Calculated results with some random noise added

formula & symmetry & system & theory & remark & result \\
\hline
alpha-quartz SiO2 & P3221 & As on Si's site next to C on O's site & approximate HSE06 & As_Si–C_O(-3) has rearranged away from the named sites; the host may rearrange around As_Si–C_O(-3); As_Si–C_O(-3) may not be converged; As_Si–C_O can rearrange into a lower defect & charge-state transition level (-3/-1) referenced to the VBM 6.82 eV \\
α-Al$_{2}$O$_{3}$ & R$\bar{3}$c & hafnium incorporated on the aluminum sublattice neighboring yttrium incorporated on the aluminum sublattice ($\mathrm{Hf_{Al}}$–$\mathrm{Y_{Al}}$) & approximate HSE06 & some electrons of Hf_Al–Y_Al(-2) may be the host's own; some electrons of Hf_Al–Y_Al(-3) may be the host's own & charge-state transition level (-3/-2) referenced to the VBM 7.75 eV \\
wurtzite BeO & P6$_{3}$mc & fluorine incorporated on the oxygen sublattice neighboring a hydrogen interstitial defect ($\mathrm{F_{O}}$–$\mathrm{H_{i}}$) & approximate HSE06 & - & charge-state transition level (-2/0) referenced to the VBM 8.83 eV \\
InGaZnO4 & P2/m & Hf on In's site next to interstitial O, an ordered alloy & approximate HSE06 & - & charge-state transition level (-1/+1) referenced to the VBM 2.13 eV \\
4H-SiC & P6$_{3}$mc & boron incorporated on the silicon sublattice neighboring a silicon vacancy ($\mathrm{B_{Si}}$–$\mathrm{V_{Si}}$) & approximate HSE06 & B_Si–v_Si(-4) may not be converged; B_Si–v_Si can rearrange into a lower defect & charge-state transition level (-4/-3) referenced to the VBM 2.91 eV \\
zircon-type HfSiO$_{4}$ & - & oxygen vacancy neighboring a hydrogen interstitial defect ($\mathrm{V_{O}}$–$\mathrm{H_{i}}$) & approximate HSE06 & - & charge-state transition level (-3/-2) referenced to the VBM 6.37 eV \\
HfZrO4 & Pc & Sc on Hf's site next to Si on Hf's site, an ordered alloy & approximate HSE06 & the host may rearrange around Sc_Hf–Si_Hf(+1) & charge-state transition level (0/+1) referenced to the VBM 0.88 eV \\
zircon-type ZrSiO$_{4}$ & - & lanthanum incorporated on the zirconium sublattice neighboring an oxygen vacancy ($\mathrm{La_{Zr}}$–$\mathrm{V_{O}}$) & approximate HSE06 & - & charge-state transition level (+1/+2) referenced to the VBM -0.17 eV \\